Properties predicted by machine learning for possibly hypothetical materials (not simulated directly).

We ran ML-DFT (r2SCAN) on hexagonal Ho3KSnS7 (holmium potassium tin sulfide) (P63) and found that its static relative permittivity is 14.